Compound; Space group; System; Functional; Remark; Formation energy with Fermi level in mid gap [eV]
yttrium niobate; I41/a; Ti atom occupying a Nb lattice site (Ti(Nb)), growth conditions giving the lowest defect formation energy; ML-r2SCAN with HSE06 band edges; further charges may be stable; -0.48
Ca7Sc7SiH7C7; P63mc; missing C atom (v(C)), growth conditions giving the lowest defect formation energy; ML-r2SCAN with HSE06 band edges; further charges may be stable; 0.48
Li4CdZnS4; P-42m; missing S atom (v(S)), growth conditions giving the lowest defect formation energy; ML-r2SCAN with HSE06 band edges; further charges may be stable; 1.61
C16H12O3; P21/c; C self-interstitial (C(i)), growth conditions giving the lowest defect formation energy; ML-r2SCAN with HSE06 band edges; further charges may be stable; 2.77